ML estimates for materials that may not exist.

Task: estimate the ML-r2SCAN+rVV10 with HSE06 band edges result for Ir(111) on a B<sub>2</sub>O<sub>3</sub>(01−11) (trigonal boria type) substrate.
Answer: electron injection barrier 4.02 eV

Q: What does an ML model of a learned potential give for a-Al<sub>0.65</sub>Si<sub>0.35</sub>O<sub>1.413</sub>N<sub>0.175</sub>?
A: The volumetric mass density is 2.74 g/cc.

Q: What does ML-r2SCAN+rVV10 give for rhombohedral GeTe(11-20) on top of MAX-phase V<sub>2</sub>GaC(0001) (remark: this method failed a lab check)?
A: The work of separation is 3.08 J/m².

Q: What does ML-r2SCAN+rVV10 give for ordered CdTe<sub>0.2</sub>S<sub>0.8</sub> (P3m1, no. 156)?
A: The m<sub>e</sub>* is 0.152 m_0.